Learned estimates of DFT results for real and hypothetical materials (not calculations).

Calculations on the Hf3Si2/CdSe (0001) metal-semiconductor junction with ML-DFT (r2SCAN) yield a specific interfacial energy of -0.05 J m⁻².
Calculations on Ca4Bi2Al8Sb13 in I-4, #82 with ML-r2SCAN+rVV10 yield an estimated energy band gap of 0.00 eV.
With ML-r2SCAN+rVV10, we obtain for CdC4N2H4Cl2 in C2/m, #12 (remark: without LO-TO splitting) a highest-frequency Γ mode without LO–TO splitting of 3257 cm-1.
Calculations on KNbH2F8 in P-1 with ML-r2SCAN+rVV10 yield a formation energy from the elements of -2.83 eV/atom.
With ML-DFT (r2SCAN), we obtain for LaYScZn in Fd-3m, #227 a formation energy from the elements of -0.11 eV/atom.
Calculations on the RhGe/O-terminated diamond (001) metal-semiconductor junction with ML-DFT (r2SCAN) yield a specific interfacial energy of -0.95 J m⁻².
With ML-r2SCAN+D3, we obtain for amorphous Te60S40 (at.%) (remark: a learned potential made the glass) an energy of formation (E_form) of 0.10 eV/atom.
With ML-DFT (PBEsol), we obtain for SiCu2Te2 in I4/mmm, #139 a rigidity modulus of 21.1 GPa.
With ML-r2SCAN+U, we obtain for RbNi2CoO6 in C2/m a rigidity modulus of 37.5 GPa.
With ML-DFT (r2SCAN), we obtain for the (100) facet of Mn2Co9Ni15Ge9 in Cc, #9 an electron work function of 4.62 eV.
With ML-DFT (r2SCAN), we obtain for Li7Ti5O12 in C2/m, #12 a formation energy from the elements of -2.86 eV/atom.
Calculations on titanium niobate (TiNb2O7) in P-1, #2 with ML-r2SCANh (remark: without LO-TO splitting) yield a highest-frequency Γ mode without LO–TO splitting of 953 cm-1.